Every entry in this file is a machine-learned estimate of what the listed functional would return, not a calculated or measured result. Some random noise has been added.

Checked the ML-predicted r2SCAN dopant segregation energy (positive if the dopant prefers the semiconductor interior to every interface site) for substitutional As at the buried interface of Os-covered Si(110) (remark: an idealized interface) and got about -0.40 eV.
Question: For P substituting for Si at the interface of RuO2 (rutile type) on Si(110) (remark: an idealized interface), what is the segregation energy (energy change on moving the dopant from inside the semiconductor to its most stable interface site) in ML-predicted r2SCAN? Answer: -0.94 eV.
For reference, the ML-predicted r2SCAN bulk-to-interface segregation energy for the B interstitial where amorphous Al0.6Ti0.4O1.7 meets Si(001) (remark: an idealized interface; a learned potential made the glass) is -2.5 eV.
We consider N substituting for Ge at the Ge(111) face beneath a layer of Os (remark: an idealized interface), for which the ML-predicted r2SCAN segregation energy per atom (most stable interface position minus a position inside the semiconductor) is -1.9 eV.
We report the ML-predicted r2SCAN interfacial dopant segregation energy for interstitial C where LaSi meets Ge(001) (remark: an idealized interface) as -3.01 eV.
Entry for one Bi atom in place of a host Si atom at the boundary between Si(111) and a film of ErAu (remark: an idealized interface): ML-predicted r2SCAN solute segregation energy (energy with the dopant at its preferred interface site less that with it in the semiconductor) = -1.09 eV.
When Si occupying one Ge site at the junction of V and Ge(001) (remark: an idealized interface) is treated with ML-predicted r2SCAN, the segregation energy per atom (most stable interface position minus a position inside the semiconductor) is about -0.3 eV.
The table lists the ML-predicted r2SCAN segregation energy (dopant energy at the best interface site minus that inside the semiconductor) for a single Cl interstitial at the Ge(001) face beneath a layer of ScGe (CrB type) (remark: an idealized interface) as -2.4 eV.
System: a single O interstitial at the plane of contact between ScAl3 (Cu3Au type) and SiGe(001) (remark: an idealized interface); functional: ML-predicted r2SCAN; bulk-to-interface segregation energy: -2.19 eV.
Within the ML-predicted r2SCAN approximation, the solute segregation energy (energy with the dopant at its preferred interface site less that with it in the semiconductor) for a single H interstitial at the Ge(001) face beneath a layer of YSb (remark: an idealized interface) takes the value -1.0 eV.
